Estimates, from a fitted model

Caption: In(HO)₃ unit cell. ML-estimated refractive index: 1.61.
Y₂Mn₂Se₇ | ML-estimated refractive index | 3.19
The ML-estimated index of refraction of Mg₀.₀₅₀₄Zr₀.₀₆₃Al₀.₈₇₄Zn₀.₀₁₂₆N at room temperature is 2.15.
The ML-estimated refractive index of Ge(OH₃)₂F₂ is 1.45.
ML-estimated optical refractive index (Sc2K3F9): 1.6